amorphous BC (atomic ratio B:C = 36:64, density 2.895 g/cm³); ML-r2SCAN+rVV10 (remark: a learned potential made the glass); energy of formation from the elements: 0.50 eV per atom
FeGaCuB glass (atomic ratio Fe:Ga:Cu:B = 43:30:9:18); ML-DFT (r2SCAN) (remark: a learned potential made the glass); energy of formation from the elements: 0.07 eV per atom
amorphous Si:H (95 at.% Si and 5 at.% H, density 2.286 g/cm³); ML-r2SCAN+rVV10 (remark: a learned potential made the glass); energy of formation from the elements: 0.27 eV per atom
amorphous Co57P25Nb9C9; ML-DFT (r2SCAN) (remark: a learned potential made the glass); energy of formation from the elements: -0.18 eV per atom
amorphous Ta17.1Hf7.9Al6.6O68.4; ML-r2SCAN+rVV10 (remark: a learned potential made the glass); energy of formation from the elements: -3.22 eV per atom
amorphous Ge4Se76S20; ML-r2SCAN+rVV10 (remark: a learned potential made the glass); energy of formation from the elements: 0.06 eV per atom
amorphous BP (atomic ratio B:P = 53:47, density 1.543 g/cm³); ML-r2SCAN+rVV10 (remark: a learned potential made the glass); energy of formation from the elements: 0.18 eV per atom
TaZrP glass (atomic ratio Ta:Zr:P = 59:20:21); ML-DFT (r2SCAN) (remark: a learned potential made the glass); energy of formation from the elements: -0.39 eV per atom
amorphous Ge23Sb7S57Te13; ML-r2SCAN+rVV10 (remark: a learned potential made the glass); energy of formation from the elements: -0.20 eV per atom
amorphous Si21.3Zr12O66.7; ML-r2SCAN+rVV10 (remark: a learned potential made the glass); energy of formation from the elements: -3.18 eV per atom
amorphous Ta37W28N24C11 at 2.335 g/cm³; ML-r2SCAN+rVV10 (remark: a learned potential made the glass); energy of formation from the elements: -0.22 eV per atom
amorphous Ta46Si38Zr16 oxide; ML-r2SCAN+rVV10 (remark: a learned potential made the glass); energy of formation from the elements: -3.08 eV per atom